Values estimated by a neural network.

Formula & Symmetry & Theory & Bulk modulus [GPa] \\
\hline
orthorhombic CoFe$_2$O$_6$ & Pbcn, orthorhombic & ML-r²SCAN+U & 210 \\
monoclinic Mn$_2$Ti$_2$ScNaO$_{10}$ & C2/m, monoclinic & ML-r²SCAN+U & 109 \\
hexagonal HfYSi$_3$ & P6$_3$/mmc, hexagonal & ML-r²SCAN & 112 \\
tetragonal CIn$_9$Al$_4$ & I4/mcm, tetragonal & ML-r²SCAN & 58 \\